Machine-learning estimates, not calculations

Compound & Space group & System & Method & Remark & Result \\
\hline
alpha-quartz GeO2 & P3121 & Li on Ge's site next to a vacancy of O & ML-estimated HSE06 & shallow levels aren't counted & transition level below conduction band (-2/-3) 0.77 eV \\
wurtzite BeO & P6$_{3}$mc, no. 186 & Ge–Cu complex (Ge$_{Be}$–Cu$_{i}$) & ML-predicted HSE06 & shallow levels aren't counted & transition level below conduction band (+3/+1) 5.59 eV \\
monoclinic HfO2 & P21/c & Mo on Hf's site next to interstitial Cr & ML-HSE06 & shallow levels aren't counted & transition level below conduction band (+4/+3) 3.64 eV \\
anatase (TiO$_{2}$) & - & Ga–Mn complex (Ga$_{Ti}$–Mn$_{i}$) & surrogate HSE06 & shallow levels aren't counted & transition level below conduction band (+3/+2) 1.81 eV \\
bixbyite In$_{2}$O$_{3}$ & Ia-3, no. 206 & I–P complex (I$_{O}$–P$_{In}$) & ML-predicted HSE06 & shallow levels aren't counted & transition level below conduction band (+3/+1) 0.68 eV \\
zinc-blende SiGe & F-43m & Ru on Si's site next to interstitial Be, an ordered alloy & estimated HSE06 & shallow levels aren't counted & transition level below conduction band (0/-1) 0.17 eV \\
c-Si & - & Ag–O complex (Ag$_{Si}$–O$_{i}$) & ML-HSE06 & shallow levels aren't counted & transition level below conduction band (+1/0) 0.84 eV \\
alpha-Al2O3 & R-3c & As on Al's site next to interstitial O & estimated HSE06 & shallow levels aren't counted & transition level below conduction band (0/-2) 3.26 eV \\
rutile SnO$_{2}$ & - & K–Mg complex (K$_{Sn}$–Mg$_{Sn}$) & ML-estimated HSE06 & shallow levels aren't counted & transition level below conduction band (-2/-3) 0.89 eV \\
2H-MoS$_{2}$ & P6$_{3}$/mmc, no. 194 & Lu–N complex (Lu$_{Mo}$–N$_{S}$) & ML-predicted HSE06 & shallow levels aren't counted & transition level below conduction band (-1/-2) 0.6 eV \\
ordered Hf$_{0.5}$Zr$_{0.5}$O$_{2}$ & Pc, no. 7 & Cd–Na complex (Cd$_{Zr}$–Na$_{Hf}$), ordered alloy structure & ML-predicted HSE06 & shallow levels aren't counted & transition level below conduction band (-3/-5) 3.54 eV \\
monoclinic ZrO$_{2}$ & P2$_{1}$/c, no. 14 & Ta–Zn complex (Ta$_{Zr}$–Zn$_{Zr}$) & ML-estimated HSE06 & shallow levels aren't counted & transition level below conduction band (-1/-2) 0.22 eV \\
zircon-type HfSiO$_{4}$ & - & La–Ni complex (La$_{Hf}$–Ni$_{Hf}$) & surrogate HSE06 & shallow levels aren't counted & transition level below conduction band (+1/0) 6.9 eV \\
InGaZnO$_{4}$ & P2/m, no. 10 & As–Ge complex (As$_{Ga}$–Ge$_{Zn}$), ordered alloy structure & ML-HSE06 & shallow levels aren't counted & transition level below conduction band (+4/+2) 0.95 eV \\
3C-SiC & F-43m & Al on Si's site next to H on Si's site & ML-predicted HSE06 & shallow levels aren't counted & transition level below conduction band (-1/-2) 1.32 eV \\
zinc-blende InP & F-43m & Ga on In's site next to interstitial Mn & estimated HSE06 & shallow levels aren't counted & transition level below conduction band (+1/0) 0.31 eV \\
monoclinic Ga$_{2}$O$_{3}$ & - & vacancy–Li complex (V$_{Ga}$–Li$_{i}$) & ML-estimated HSE06 & shallow levels aren't counted & transition level below conduction band (-1/-2) 2.47 eV \\
cubic Sc$_{2}$O$_{3}$ & - & Mo–Zr complex (Mo$_{Sc}$–Zr$_{Sc}$) & ML-HSE06 & shallow levels aren't counted & transition level below conduction band (+1/0) 1 eV \\
zinc blende GaAs & - & C–Mn complex (C$_{As}$–Mn$_{i}$) & ML-predicted HSE06 & shallow levels aren't counted & transition level below conduction band (0/-1) 0.1 eV \\
beta-Si3N4 & P63/m & O on N's site next to interstitial C & estimated HSE06 & shallow levels aren't counted & transition level below conduction band (0/-1) 3.12 eV \\
wurtzite GaN & - & F–Fe complex (F$_{N}$–Fe$_{i}$) & ML-predicted HSE06 & shallow levels aren't counted & transition level below conduction band (+3/+2) 2.03 eV \\
B4 ZnO & - & C–Ca complex (C$_{O}$–Ca$_{Zn}$) & ML-HSE06 & shallow levels aren't counted & transition level below conduction band (+4/+2) 2.02 eV \\
zinc-blende ZnS & F-43m & In on Zn's site next to Sc on Zn's site & ML-predicted HSE06 & shallow levels aren't counted & transition level below conduction band (+2/+1) 0.67 eV \\
tetragonal SrTiO$_{3}$ & I4/mcm, no. 140 & Se–W complex (Se$_{O}$–W$_{Sr}$) & ML-predicted HSE06 & shallow levels aren't counted & transition level below conduction band (+1/0) 0.24 eV \\
zinc blende ZnTe & - & Se–Ni complex (Se$_{Te}$–Ni$_{i}$) & ML-estimated HSE06 & shallow levels aren't counted & transition level below conduction band (+1/0) 1.76 eV \\
CuAu-type In$_{0.5}$Ga$_{0.5}$As & - & Hf–Fe complex (Hf$_{In}$–Fe$_{i}$), ordered alloy structure & surrogate HSE06 & shallow levels aren't counted & transition level below conduction band (+2/+1) 0.34 eV \\
Si2N2O & Cmc21 & Al on Si's site next to interstitial F & ML-estimated HSE06 & shallow levels aren't counted & transition level below conduction band (+1/0) 6.52 eV \\
CaF$_{2}$ & Fm-3m, no. 225 & Ge–C complex (Ge$_{Ca}$–C$_{i}$) & surrogate HSE06 & shallow levels aren't counted & transition level below conduction band (0/-1) 3.18 eV \\
alpha-quartz SiO2 & P3221 & Cd on Si's site next to S on O's site & surrogate HSE06 & shallow levels aren't counted & transition level below conduction band (+1/0) 5.4 eV \\
hexagonal BN & - & B–Cl complex (B$_{N}$–Cl$_{i}$) & ML-estimated HSE06 & shallow levels aren't counted & transition level below conduction band (0/-1) 1.9 eV \\
diamond (C) & - & Ag–Se complex (Ag$_{C}$–Se$_{C}$) & ML-estimated HSE06 & shallow levels aren't counted & transition level below conduction band (0/-1) 2.36 eV \\
rock salt MgO & - & C–N complex (C$_{O}$–N$_{i}$) & ML-predicted HSE06 & shallow levels aren't counted & transition level below conduction band (+5/+3) 5.64 eV \\